Estimates for ideal, clean interfaces

F-43m CuI(110) covered by I-43d Y2C3(110)
functional: ML-r²SCAN+rVV10
remark: this method failed a lab check: work of separation
work of separation (WoS): 1.61 J/m2

Fm-3m RbF(100) covered by I-4 Zr3Te(100)
functional: ML-r²SCAN+rVV10
remark: this method failed a lab check: work of separation
work of separation (WoS): 0.79 J/m2

Pna2_1 ZnSiN2(010) covered by Fdd2 PdF4(100)
functional: ML-r²SCAN+rVV10
work of separation (WoS): 2.76 J/m2

P-4m2 Si3Ge(110) [diamond structure (100)] covered by Pnma SrNbO3(100)
functional: ML-r²SCAN+rVV10
remark: this method failed a lab check: work of separation
work of separation (WoS): 1.91 J/m2

Pnma Pt3Ge2(101) covered by P6_3/mcm Sc5Si3(0001)
functional: ML-r²SCAN+rVV10
work of separation (WoS): 3.67 J/m2

F-43m CdTe(110) covered by Pm-3m TmAu(100)
functional: ML-r²SCAN+rVV10
remark: this method failed a lab check: work of separation
work of separation (WoS): 1.64 J/m2

F-43m InSb(110) covered by P-4m2 AlInAs2(100) [zincblende (110)]
functional: ML-r²SCAN+rVV10
work of separation (WoS): 0.63 J/m2

P-4m2 AlInP2(100) [zincblende (110)] covered by Pa-3 PtP2(110)
functional: ML-r²SCAN+rVV10
work of separation (WoS): 2.06 J/m2

Fm-3m TiC(100) on Fm-3m LaH2(110)
functional: ML-r²SCAN+rVV10
work of separation (WoS): 1.44 J/m2

P4_2/mnm RuO2(110) covered by I4/mcm CoSn2(100)
functional: ML-r²SCAN+rVV10
work of separation (WoS): 1.65 J/m2

R3m Sb2TeSe2(0001) covered by Pm-3m VIr3(111)
functional: ML-r²SCAN+rVV10
remark: this method failed a lab check: work of separation
work of separation (WoS): 1.5 J/m2

P-43m Cu3VSe4(110) covered by P-4m2 AlInP2(112) [zincblende (110)]
functional: ML-r²SCAN+rVV10
work of separation (WoS): 0.96 J/m2

I4_1md NbAs(103) covered by P-6m2 WN(10-10)
functional: ML-r²SCAN+rVV10
work of separation (WoS): 1 J/m2

Fm-3m TaC(100) covered by P6_3/mmc CuS(0001)
functional: ML-r²SCAN+rVV10
work of separation (WoS): 1.71 J/m2

F-43m BP(100) covered by P4_2/mnm FeGa3(001)
functional: ML-r²SCAN+rVV10
work of separation (WoS): 2.81 J/m2

P6_3/mmc Hf(10-11) covered by Pm-3m TmTl(100)
functional: ML-r²SCAN+rVV10
work of separation (WoS): 2.9 J/m2